At the ML-r2SCAN+rVV10 with HSE06 band edges level, CaSnO3 (001) covered by Tl (0001) shows an electron barrier of 0.73 eV.
At the ML-r2SCAN+rVV10 with HSE06 band edges level, Sc2O3 (110) covered by TiN (001) shows an electron barrier of 1.50 eV.
At the ML-r2SCAN+rVV10 with HSE06 band edges level, PbWO4 (101) covered by Mo (110) shows an electron barrier of 1.41 eV.
According to ML-r2SCAN+rVV10 with HSE06 band edges, BaO-terminated BaTiO3 (001) covered by Pb (111) has an electron barrier of 1.90 eV.
According to ML-r2SCAN+rVV10 with HSE06 band edges, NaCl (110) covered by W (110) has an electron barrier of 2.11 eV.
According to ML-r2SCAN+rVV10 with HSE06 band edges, LaAlO3 (11−20) covered by Be (0001) has an electron barrier of 1.45 eV.
At the ML-r2SCAN+rVV10 with HSE06 band edges level, SnO (001) covered by Ce (001) shows an electron barrier of -0.34 eV.
According to ML-r2SCAN+rVV10 with HSE06 band edges, TiO2-terminated SrTiO3 (001) covered by CuPd (110) has an electron barrier of 0.54 eV.
According to ML-r2SCAN+rVV10 with HSE06 band edges, PbO (001) covered by Ru (0001) has an electron barrier of 0.62 eV.
According to ML-r2SCAN+rVV10 with HSE06 band edges, Co(0001) on YOF(0001) (rhombohedral oxyfluoride structure) has an electron barrier of 3.08 eV.
According to ML-r2SCAN+rVV10 with HSE06 band edges, CaMoO4 (112) covered by Os (0001) has an electron barrier of 0.94 eV.
According to ML-r2SCAN+rVV10 with HSE06 band edges, Tl(0001) on Hf-ended SrHfO3(010) (orthorhombic perovskite structure) has an electron barrier of 2.24 eV.
According to ML-r2SCAN+rVV10 with HSE06 band edges, corundum-structured Ga2O3 (11−20) covered by Pt3Sn (111) has an electron barrier of 1.04 eV.
According to ML-r2SCAN+rVV10 with HSE06 band edges, LiYF4 (101) covered by Al (001) has an electron barrier of 3.41 eV.
According to ML-r2SCAN+rVV10 with HSE06 band edges, ZnO (10−10) covered by Zr (0001) has an electron barrier of -0.25 eV.
According to ML-r2SCAN+rVV10 with HSE06 band edges, Al2SiO5 (101) covered by Re (0001) has an electron barrier of 2.83 eV.
According to ML-r2SCAN+rVV10 with HSE06 band edges, LiNbO3 (11−20) covered by Ag (001) has an electron barrier of 0.69 eV.
At the ML-r2SCAN+rVV10 with HSE06 band edges level, rutile-structured GeO2 (101) covered by Au (111) shows an electron barrier of 0.58 eV.
According to ML-r2SCAN+rVV10 with HSE06 band edges, Nb2O5 (111) covered by CoAl (110) has an electron barrier of 0.44 eV.
At the ML-r2SCAN+rVV10 with HSE06 band edges level, BaSO4 (001) covered by Pt3Sn (111) shows an electron barrier of 4.65 eV.
At the ML-r2SCAN+rVV10 with HSE06 band edges level, LiF (110) covered by Zn (0001) shows an electron barrier of 5.71 eV.
According to ML-r2SCAN+rVV10 with HSE06 band edges, CuAu(101) on BeO(11−20) (wurtzite structure) has an electron barrier of 5.47 eV.
At the ML-r2SCAN+rVV10 with HSE06 band edges level, LaGaO3 (010) covered by Y (0001) shows an electron barrier of 1.63 eV.
According to ML-r2SCAN+rVV10 with HSE06 band edges, tetragonal zirconia-structured HfO2 (001) covered by Pd (111) has an electron barrier of 2.37 eV.